These calculated values have been blurred a little, so none is exact.

In approximate HSE06+SOC, the electron barrier from the first layer into the second associated with the interface of Ga0.75Al0.25N with Ga0.25Al0.75N on GaN(0001) is about 0.6 eV.
Using approximate dielectric-dependent hybrid+SOC, we find that the electron barrier from the first layer into the second for the interface of β-Al1.25In0.5Ga0.25O3 with β-Al0.25In0.25Ga1.5O3 on β-Al1.25In0.5Ga0.25O3(010) is -0.70 eV.
Going by approximate HSE06+SOC, the electron barrier from the first layer into the second for the interface of Ga0.3125Al0.6875Sb with Al0.25Ga0.75As0.0625Sb0.9375 on InAs(001) should be about -0.27 eV.
Within the approximate dielectric-dependent hybrid+SOC approximation, the electron barrier from the first layer into the second for the interface of β-Al1.25In0.5Ga0.25O3 with β-Ga1.75In0.25O3 on β-In0.25Ga1.75O3(−201) takes the value about -0.62 eV.
